Machine-learning estimates, not calculations

Within ML-estimated r2SCAN+rVV10, L12 NbIr3(100) with a D03 LaMg3(111) overlayer is found to have a work per unit area to separate the interface into two free surfaces of 3.93 J/m2.